Surrogate-model predictions for materials that may not exist (not first-principles results):

We ran ML-r2SCAN with hybrid band edges on the a-Al0.9Mg0.1O1.9/MoS2 monolayer insulator-semiconductor interface (remark: a learned potential made the glass; this method failed a lab check) and found that its conduction-band edge of Al0.9Mg0.1O1.9 above that of MoS2 is 2.25 eV.
When the a-Ta0.6Al0.4O2.1/MoS2 monolayer insulator-semiconductor interface is calculated with ML-r2SCAN with hybrid band edges (remark: a learned potential made the glass; this method failed a lab check), the conduction-band edge of Ta0.6Al0.4O2.1 above that of MoS2 is 1.51 eV.
We ran ML-r2SCAN with hybrid band edges on amorphous Lu0.9Hf0.1O1.55 on monolayer MoS2 (remark: a learned potential made the glass; this method failed a lab check) and found that its conduction-band edge of Lu0.9Hf0.1O1.55 above that of MoS2 is 3.20 eV.
We ran ML-r2SCAN with hybrid band edges on amorphous Zr0.8Ta0.2O2.1 on 4H-SiC (remark: a learned potential made the glass; this method failed a lab check) and found that its conduction-band edge of Zr0.8Ta0.2O2.1 above that of 4H-SiC is 0.30 eV.
We ran ML-r2SCAN with hybrid band edges on amorphous Mg0.7Ti0.3O1.3 on GaN (remark: a learned potential made the glass; this method failed a lab check) and found that its conduction-band edge of Mg0.7Ti0.3O1.3 above that of GaN is 1.23 eV.
When the a-Nd0.7Ti0.3O1.65/Si insulator-semiconductor interface is calculated with ML-r2SCAN with hybrid band edges (remark: a learned potential made the glass; this method failed a lab check; 4f levels left out), the conduction-band edge of Nd0.7Ti0.3O1.65 above that of Si is 1.57 eV.
We ran ML-r2SCAN with hybrid band edges on the a-Ga0.6Hf0.4O1.7/4H-SiC insulator-semiconductor interface (remark: a learned potential made the glass; this method failed a lab check) and found that its conduction-band edge of Ga0.6Hf0.4O1.7 above that of 4H-SiC is -0.08 eV.
When the a-Hf0.8Dy0.2O1.9/GaN insulator-semiconductor interface is calculated with ML-r2SCAN with hybrid band edges (remark: a learned potential made the glass; this method failed a lab check; 4f levels left out), the conduction-band edge of Hf0.8Dy0.2O1.9 above that of GaN is 1.82 eV.
We ran ML-r2SCAN with hybrid band edges on the a-Ga0.8Mg0.2O1.4/In2AsP insulator-semiconductor interface (remark: a learned potential made the glass; this method failed a lab check) and found that its conduction-band edge of Ga0.8Mg0.2O1.4 above that of In2AsP is 1.13 eV.
When amorphous Ca0.9Al0.1O1.05 on 3C-SiC is calculated with ML-r2SCAN with hybrid band edges (remark: a learned potential made the glass; this method failed a lab check), the conduction-band edge of Ca0.9Al0.1O1.05 above that of 3C-SiC is 2.32 eV.
When the a-Al0.8Ca0.2O1.4/SiGe insulator-semiconductor interface is calculated with ML-r2SCAN with hybrid band edges (remark: a learned potential made the glass; this method failed a lab check), the conduction-band edge of Al0.8Ca0.2O1.4 above that of SiGe is 2.16 eV.
When the a-Si0.6B0.4O1.8/GaN insulator-semiconductor interface is calculated with ML-r2SCAN with hybrid band edges (remark: a learned potential made the glass; this method failed a lab check), the conduction-band edge of Si0.6B0.4O1.8 above that of GaN is 4.38 eV.
We ran ML-r2SCAN with hybrid band edges on amorphous Hf0.7Si0.3O2 on Si (remark: a learned potential made the glass; this method failed a lab check) and found that its conduction-band edge of Hf0.7Si0.3O2 above that of Si is 1.76 eV.
We ran ML-r2SCAN with hybrid band edges on the a-Pr0.7Tb0.3O1.5/GaN insulator-semiconductor interface (remark: a learned potential made the glass; this method failed a lab check; 4f levels left out) and found that its conduction-band edge of Pr0.7Tb0.3O1.5 above that of GaN is 1.38 eV.
We ran ML-r2SCAN with hybrid band edges on amorphous Ti0.9Ge0.1O2 on GaN (remark: a learned potential made the glass; this method failed a lab check) and found that its conduction-band edge of Ti0.9Ge0.1O2 above that of GaN is 0.74 eV.
When the a-Ga0.7Hf0.3O1.65/InAlAs2 insulator-semiconductor interface is calculated with ML-r2SCAN with hybrid band edges (remark: a learned potential made the glass; this method failed a lab check), the conduction-band edge of Ga0.7Hf0.3O1.65 above that of InAlAs2 is 0.43 eV.
When the a-YNbO4/4H-SiC insulator-semiconductor interface is calculated with ML-r2SCAN with hybrid band edges (remark: a learned potential made the glass; this method failed a lab check), the conduction-band edge of YNbO4 above that of 4H-SiC is -0.27 eV.
We ran ML-r2SCAN with hybrid band edges on amorphous P0.7Ho0.3O1.5 on 4H-SiC (remark: a learned potential made the glass; this method failed a lab check; 4f levels left out) and found that its conduction-band edge of P0.7Ho0.3O1.5 above that of 4H-SiC is 3.28 eV.
When the a-Dy2Si2O7/4H-SiC insulator-semiconductor interface is calculated with ML-r2SCAN with hybrid band edges (remark: a learned potential made the glass; this method failed a lab check; 4f levels left out), the conduction-band edge of Dy2Si2O7 above that of 4H-SiC is 1.58 eV.
We ran ML-r2SCAN with hybrid band edges on amorphous B2Si2O7 on Si (remark: a learned potential made the glass; this method failed a lab check) and found that its conduction-band edge of B2Si2O7 above that of Si is 3.53 eV.
We ran ML-r2SCAN with hybrid band edges on amorphous Ti2Y2O7 on GaN (remark: a learned potential made the glass; this method failed a lab check) and found that its conduction-band edge of Ti2Y2O7 above that of GaN is 1.06 eV.
We ran ML-r2SCAN with hybrid band edges on amorphous Al0.9Nb0.1O1.6 on monolayer MoSe2 (remark: a learned potential made the glass; this method failed a lab check) and found that its conduction-band edge of Al0.9Nb0.1O1.6 above that of MoSe2 is 1.41 eV.
When the a-La0.8Hf0.2O1.6/GaN insulator-semiconductor interface is calculated with ML-r2SCAN with hybrid band edges (remark: a learned potential made the glass; this method failed a lab check), the conduction-band edge of La0.8Hf0.2O1.6 above that of GaN is 1.79 eV.
When the a-AlInO3/GaN insulator-semiconductor interface is calculated with ML-r2SCAN with hybrid band edges (remark: a learned potential made the glass; this method failed a lab check), the conduction-band edge of AlInO3 above that of GaN is -0.35 eV.